1. Mn₂Sc₂S₅ (P-4m2): ML-r2SCAN meta-GGA mean longitudinal optical phonon energy 40.9 meV
2. BeInBi (F-43m): ML-r²SCAN+rVV10 R(550 nm) 64.7 %
3. PtF₂ (C2/c): ML-r²SCAN+rVV10 Debye temperature from the mean lattice vibrational frequency 518 K
4. CN (P2₁2₁2₁): ML-r2SCAN meta-GGA wavenumber of the highest-lying longitudinal polar phonon 1771 cm⁻¹
5. Sr₃Al₄Si₂ (C2/m): ML-r2SCAN meta-GGA transverse contraction ratio 0.179
6. Ba₂₀Sr₅Ca₃La₂ (Amm2): ML-r2SCAN meta-GGA mass density 3.33 g/cm3
7. Ca₃Ni₃Si₂ (Pnma): ML-r2SCAN meta-GGA spin polarization of the current 7 %
8. Th₃Si₅ (P-62m): ML-r2SCAN meta-GGA interband ε2 at 0.5 eV 59
9. Ca₄PdCu (C2/c): ML-r2SCAN meta-GGA Pugh's ductility index (B/G) 2.32
10. ZnAlF₅ (P2₁/c), T = 300 K: ML-r2SCAN meta-GGA lattice thermal diffusivity (D_lat) 1.03 mm²/s
11. ZrRh₂Zn (P4/mmm): ML-r2SCAN meta-GGA density of states at the Fermi energy 0.154 per eV per atom
12. Tl₃NbS₄ (I-43m): ML-r²SCAN+rVV10 E-modulus 18.9 GPa